Surrogate-model predictions

* Ti(0001) on a SrSnO3(001) substrate: ML-r2SCAN+rVV10 (remark: this method failed a lab check: a work of adhesion's change between two substrates) W_sep 4.9 J m-2